Machine-learning estimates, not calculations

1. monoclinic HfO2, nearest-neighbour configuration of S at a site normally held by O and interstitial K: surrogate HSE06 (remark: shallow levels aren't counted) ε(+7/+5) referenced to the valence band edge 0.73 eV
2. 4H-SiC, Ga_Si-Ge_C complex: surrogate HSE06 binding energy with pair and constituents neutral 0.85 eV
3. ZnSe (space group F-43m), W in interstitial configuration in the 0 charge state, zinc-blende: estimated HSE06 migration barrier 1.24 eV
4. zinc-blende GaAs, complex of Te in place of one As atom and a Zr atom occupying a Ga site: ML-predicted HSE06 (remark: shallow levels aren't counted) transition level for +2/0 relative to the VBM 1.2 eV
5. Al2O3, 0 state of S_int, corundum: ML-r2SCAN energy barrier for diffusion (excluding formation) 1.37 eV
6. beta-Ga2O3, Al_Ga-As_O pair: estimated HSE06 fixed-charge binding energy (q = +3) 0.06 eV
7. Hf0.5Zr0.5O2 in hafnia's polar orthorhombic form, with Hf and Zr in alternate (001) planes, Cd at a Zr site paired with interstitial Li: ML-HSE06 binding energy associated with Cd_Zr(+1) + Li_i(+1) → Cd_Zr–Li_i(+2) 0.33 eV
8. AlN (space group P63mc), vanadium migration by the interstitial mechanism, wurtzite, charge +1: ML-estimated HSE migration barrier 2.38 eV